Estimates for ideal, clean interfaces

| Compound | Method | Remark | Work of separation [J/m²] |
|---|---|---|---|
| Ir(001) on MgB-ended MgB2(10−14) (aluminium diboride structure) | ML-estimated r²SCAN+rVV10 | this method has passed no lab check, and failed one on pairs that react | 4.24 |
| cubic PdCu3(110)/rhombohedral B13C2(01-12) junction | ML-estimated r²SCAN+rVV10 | - | 3.69 |
| Fm-3m La(110) on Ia-3 Lu2O3(110) | ML-estimated r²SCAN+rVV10 | this method failed a lab check: work of separation | 2 |
| Im-3m K(110) on P21/c Sr2B2O5(001) | ML-estimated r²SCAN+rVV10 | this method failed a lab check: work of separation | 0.33 |
| tetragonal barium molybdate (101)/rhombohedral KPrO2(0001) junction | ML-estimated r²SCAN+rVV10 | - | 0.74 |
| bcc tungsten(111)/hexagonal niobium nitride (10-11) junction | ML-estimated r²SCAN+rVV10 | - | 5.1 |
| titanium disilicide (001) [Cmcm]/tetragonal tungsten monoboride (001) junction | ML-estimated r²SCAN+rVV10 | - | 3.37 |
| tetragonal niobium phosphide (001)/hexagonal Pt2Ge(10-11) junction | ML-estimated r²SCAN+rVV10 | - | 4.04 |
| tetragonal titanium trialuminide (112)/orthorhombic LaAsTe(001) junction | ML-estimated r²SCAN+rVV10 | this method failed a lab check: work of separation | 1.18 |
| thallium(0001)/thorium dioxide (110) (fluorite type) stack | ML-estimated r²SCAN+rVV10 | this method failed a lab check: a work of adhesion's change between two substrates | 0.63 |
| fcc gold(111)/orthorhombic titanium digermanide (111) junction | ML-estimated r²SCAN+rVV10 | - | 1.62 |
| rhombohedral alumina(0001)/trigonal magnesium iodide (01-11) junction | ML-estimated r²SCAN+rVV10 | - | 1.11 |
| CuPd(110)/B-terminated yttrium diboride (0001) (aluminium diboride type) stack | ML-estimated r²SCAN+rVV10 | this method has passed no lab check, and failed one on pairs that react | 4.66 |
| L12 ScRh3(110)/fcc lead(110) junction | ML-estimated r²SCAN+rVV10 | - | 2.87 |
| P-31m Ta2N(10-10) on P-3m1 SnS2(0001) | ML-estimated r²SCAN+rVV10 | this method failed a lab check: work of separation | 2.53 |
| Fm-3m Ag(110) on Fm-3m ZrC(100) | ML-estimated r²SCAN+rVV10 | - | 1.56 |
| Fm-3m ScSe(100) on Fm-3m Ir(111) | ML-estimated r²SCAN+rVV10 | - | 2.99 |
| orthorhombic nickel ferrite (100) [spinel (110)]/cubic scandium oxide (110) junction | ML-estimated r²SCAN+rVV10 | - | 1.59 |
| I4/mcm Mo5Ge3(110) on Fm-3m Au(110) | ML-estimated r²SCAN+rVV10 | - | 3.07 |
| Pbcn W2C(010) on Fm-3m Pb(100) | ML-estimated r²SCAN+rVV10 | - | 2.29 |
| hexagonal zirconium diboride (11-20)/cubic BaMoO3(100) junction | ML-estimated r²SCAN+rVV10 | - | 2.84 |
| rhombohedral nickel carbide (11-23)/fcc gold(100) junction | ML-estimated r²SCAN+rVV10 | - | 3.02 |
| orthorhombic copper germanide (001)/hcp osmium(10-10) junction | ML-estimated r²SCAN+rVV10 | - | 4.69 |
| I4/m Hf5Te4(100) on Pm-3m RuAl(111) | ML-estimated r²SCAN+rVV10 | - | 3.47 |